# A fitted model's guesses for materials that may not exist

[ML-HSE] Sr2SbN3 [Cmc21]: predicted Eg = 2.4 eV
[ML-HSE] Sr-Mg-Bi compound SrMg6Bi4 [I4/mmm]: predicted Eg = 0.0 eV
[ML-HSE] palladium scandium arsenide Pd6ScAs [P4/mmm]: predicted Eg = 0.0 eV
[ML-HSE] BaPbSi2O6 [P21]: predicted Eg = 5.2 eV
[ML-HSE] CsKCeI6Br [P21/c]: predicted Eg = 1.3 eV
[ML-HSE] SrPuO2(SeO3)2 [P21/m]: predicted Eg = 3.0 eV
[ML-HSE] CaLa7Bi7TeO32 [P1]: predicted Eg = 2.2 eV
[ML-HSE] dysprosium iron cobalt silicide Dy2FeCoSi2 [P4/nmm] (remark: 4f levels left out): predicted Eg = 0.0 eV
[ML-HSE] scandium titanium nitride Sc8Ti10N21 [Cm]: predicted Eg = 0.0 eV
[ML-GW (G0W0 from r²SCAN)] Ag3TaSe4 [P-43m]: predicted Eg = 2.7 eV
[ML-HSE] Zn2CdTe2S [Cmc21]: predicted Eg = 2.2 eV
[ML-HSE] Sc7HgS5 [Cmcm]: predicted Eg = 0.0 eV
[ML-HSE] Ag2CdGeTe3Se [P213]: predicted Eg = 0.9 eV
[ML-HSE] Na2Zr(OH)6 [R-3]: predicted Eg = 6.5 eV
[ML-G0W0 with spin-orbit coupling] K2Mo3As4O20 [C2/c]: predicted Eg = 5.3 eV
[ML-HSE] Nd2Bi3Sb3Te6S6 [P4/mmm] (remark: 4f levels left out): predicted Eg = 0.4 eV
[ML-HSE] Zn10Hf3O14(OH)4 [P21/m]: predicted Eg = 3.9 eV
[an ML model of an optimally tuned hybrid with spin-orbit coupling] Ca2Mg7Al3P9 [P63]: predicted Eg = 2.4 eV
[ML-HSE] potassium chromium oxide K2Cr3O10 [Aea2]: predicted Eg = 3.7 eV
[ML-HSE] Ge2MoO7 [C2]: predicted Eg = 3.8 eV
[ML-HSE] BaY2(SeO3)4 [Pc]: predicted Eg = 5.6 eV
[ML-HSE] O18H18N2 [Pm]: predicted Eg = 5.3 eV
[ML-HSE] WP14O24 [P1]: predicted Eg = 2.3 eV
[ML-HSE] actinium hafnium plutonium nitride Ac2HfPuN6 [P21/c]: predicted Eg = 1.2 eV
[ML-evGW0] Ag3PTe2S2 [Pmn21]: predicted Eg = 1.4 eV
[ML-HSE] Y2ScIn6Ni3Rh3 [R-3m]: predicted Eg = 0.0 eV
[ML-HSE] Lu2InSbO7 [Imma]: predicted Eg = 3.8 eV
[ML-HSE] calcium strontium indium antimonide CaSr2In2Sb4 [C2/m]: predicted Eg = 0.0 eV
[ML-HSE] SrLaPSe [P4/mmm]: predicted Eg = 0.7 eV
[ML-HSE] sodium niobium oxide Na3NbO4 [I-43m]: predicted Eg = 5.7 eV
[ML-HSE] PbAcBi11Sc10TiO36 [P1]: predicted Eg = 3.4 eV
[ML-GW (G0W0 from HSE06)] Hf3Ga3Sn4Sb3As3 [Cc]: predicted Eg = 0.3 eV